ML estimates for materials that may not exist:

We ran ML-DFT-r2SCAN on YbMgSe2 (space group R3m) and found that its reflectivity at the bottom of the spectral dip is 15 %. When Zr<sub>2</sub>FeNi<sub>9</sub> (space group P4/mmm, No. 123) is calculated with ML-DFT-r2SCAN, the longitudinal speed of sound is 6.0 km s⁻¹. We ran ML-r2SCAN+rVV10 on Ba<sub>2</sub>SiTe<sub>2</sub>O<sub>2</sub> (space group P2<sub>1</sub>/m, No. 11) and found that its spacing of the two lowest CBs is 0.5 eV. We ran ML-r2SCAN shifted to the HSE06 gap on La<sub>2</sub>MoF<sub>8</sub> (space group C2/m, No. 12) and found that its predicted onset–gap separation (E<sub>onset</sub> − E<sub>gap</sub>) is 0.30 eV. When wurtz-stannite Cu<sub>2</sub>FeSiS<sub>4</sub> is calculated with ML-DFT-r2SCAN, the vibrational free energy F<sub>vib</sub> at T = 100 K is 41 meV atom⁻¹. When interstitial Cu (Cu<sub>i</sub>) in Bi<sub>7</sub>Nb<sub>3</sub>O<sub>18</sub> (space group P1, No. 1) is calculated with ML-r2SCAN, against HSE06's band edges, the depth of the defect's deepest level from the nearer band edge is 1.5 eV. When Nd(SO4)Cl (space group P21/c) is calculated with ML-DFT-r2SCAN, the single-crystal elastic constant C13 is 42 GPa. When SrCaNdBiO<sub>6</sub> (space group Pc, No. 7) is calculated with ML-DFT-r2SCAN, the maximum IR mode intensity is 820 km/mol. When AgK<sub>3</sub>Mo<sub>2</sub>O<sub>8</sub> (space group P6<sub>3</sub>mc, No. 186) is calculated with ML-DFT-r2SCAN, the unsigned hydrostatic piezo coefficient d<sub>h</sub> is 4.3 pC/N. We ran ML-DFT-r2SCAN on ordered Cu<sub>2</sub>Te<sub>0.5</sub>Se<sub>2.5</sub> (space group Pmmn, No. 59) and found that its saturation magnetisation μ_0M_s is 0.03 T. When CoNiGa<sub>2</sub> (space group Cmcm, No. 63) is calculated with ML-DFT-r2SCAN, the imaginary part of the interband dielectric function at 1.25 eV is 10. We ran ML-DFT-r2SCAN on Ba<sub>6</sub>Mg<sub>5</sub>In (space group Immm, No. 71) and found that its luminous transmittance of a 10 nm thick film is 33 %. When Zr<sub>5</sub>TaSi<sub>4</sub> (space group P4/m, No. 83) is calculated with ML-DFT-r2SCAN, the imaginary part of the interband dielectric function at 0.5 eV is 51. When TaW2Ir (space group P4/mmm) is calculated with ML-DFT-r2SCAN, the longitudinal speed of sound is 5.1 km s⁻¹. We ran ML-r2SCAN+U on Pb<sub>2</sub>SrGeO<sub>6</sub> (space group P2<sub>1</sub>/c, No. 14) (at 300 K) and found that its κ<sub>lat</sub> is 1.3 W m⁻¹ K⁻¹. We ran ML-r2SCAN shifted to the HSE06 gap with spin–orbit coupling on Ca<sub>3</sub>BiAs (space group P6<sub>3</sub>/mmc, No. 194) and found that its refractive index n in the crystallographic c direction at λ = 589 nm is 3.9.